Learned estimates of DFT results:

BaY in Pm-3m, cubic; ML-r²SCAN; resistivity at 300 K 85 μΩ cm
42MgO·35TiO2·23CaO glass; ML-r2SCAN with HSE06's shift (remark: a learned potential made the glass; this method failed a lab check); predicted Tauc gap 4.62 eV